# Neural-network predictions for real and hypothetical materials

[ML-RPBE] monoclinic La4Pd2SrSb8 (space group C2), (1 1 0) surface plane: energy of adsorption of OH (GGA-RPBE) = -1.0 eV
[ML-r²SCAN] monoclinic ordered Hf0.75Ti0.25V2 (space group Cm), (2 0 -1) surface plane: energy of chlorine adsorption with the regularized-restored SCAN (r²SCAN) functional = -3.1 eV
[an ML model of the study of adsorption in HSE06 (starting from r2SCAN's structures)] orthorhombic Dy2Ni2In (space group Cmmm), (0 1 0) surface plane: HSE06 adsorption energy of H = -0.9 eV
[ML-RPBE] orthorhombic La2AgSe (space group Cmcm), (0 1 0) surface plane: energy of adsorption of CH3 (GGA-RPBE) = 0.6 eV
[ML-RPBE] orthorhombic PRh3 (space group Cmcm), (1 3 1) surface plane: RPBE adsorption energy of O = 0.5 eV
[ML-RPBE] tetragonal ordered Al0.75Ga0.25 (space group P4/mmm), (1 1 0) surface plane: RPBE adsorption energy of H = 0.1 eV
[an ML model of the study of adsorption in HSE06+D4 (starting from r2SCAN's structures)] tetragonal diplatinum silicide, (1 0 1) surface plane: NH3 adsorption energy (HSE06+D4) = -1.2 eV
[ML-r²SCAN] tetragonal Li3Ca3Ag5Sn4 (space group P4/mmm), (1 0 1) surface plane: energy of fluorine adsorption with the regularized-restored SCAN (r²SCAN) functional = -2.3 eV
[ML-RPBE] trigonal KBiCdCl6 (space group P-31c), (10-12) surface plane: RPBE adsorption energy of H = 1.1 eV
[ML-r²SCAN] Sc2Ti2N3 (space group C2/m), (31-1) surface: energy of hydrogen adsorption with the regularized-restored SCAN (r²SCAN) functional = -1.0 eV
[ML-BEEF-vdW, on RPBE's structures] monoclinic Sc6Ir2O (space group P21/c), (1 1 1) surface plane: adsorption energy ΔE_ads of OH calculated with the BEEF-vdW functional = -2.5 eV
[ML-RPBE] tetragonal Pt8AlTe7 (space group P-4m2), (1 0 0) surface plane: energy of adsorption of CO (GGA-RPBE) = -1.0 eV
[an ML model of the study of adsorption in HSE06+D4 (starting from r2SCAN's structures)] orthorhombic CoInTe (space group Pbca), (0 1 0) surface plane: ΔE_ads of O (HSE06-D4) = 1.0 eV
[ML-RPBE] Zr2Cr2SiC3 (space group P63/mmc), (10-10) surface: energy of adsorption of COOH (GGA-RPBE) = -1.1 eV
[ML-RPBE] UAu4Si2 (space group Cmmm), (010) surface: energy of adsorption of HCOO (GGA-RPBE) = -0.6 eV
[ML-RPBE] orthorhombic HfLi2N2 (space group Immm), (1 1 2) surface plane: RPBE adsorption energy of O = 0.0 eV
[ML-r²SCAN] tetragonal Ba2SnHg4As3 (space group I4/mmm), (1 0 3) surface plane: energy of fluorine adsorption with the regularized-restored SCAN (r²SCAN) functional = -1.3 eV
[an ML model of the study of adsorption in HSE06 (starting from r2SCAN's structures)] trigonal Mg4Cu7Al10 (space group P-3), (11-22) surface plane: HSE06 adsorption energy of Cl = -1.7 eV
[ML-RPBE] tetragonal CaPt5Ge2 (space group I4/mmm), (0 0 1) surface plane: RPBE adsorption energy of H = -0.2 eV
[ML-r²SCAN] trigonal Mn2Ga3Ir2Pd15Au8 (space group P-3m1), (0001) surface plane: OH adsorption energy (r2SCAN) = 1.0 eV
[ML-RPBE] monoclinic Au2HgAs2 (space group C2/m), (1 2 0) surface plane: RPBE adsorption energy of H = 0.2 eV
[ML-RPBE] monoclinic SbSiTe3 (space group C2/m), (1 0 0) surface plane: RPBE adsorption energy of H = 1.0 eV
[an ML model of the study of adsorption in HSE06 (starting from r2SCAN's structures)] C6H2O2Br4 (space group P21/c), (010) surface: HSE06 adsorption energy of H = 0.8 eV
[ML-RPBE] hexagonal Pt2SnSb (space group P-6m2), (10-10) surface plane: RPBE adsorption energy of O = 1.6 eV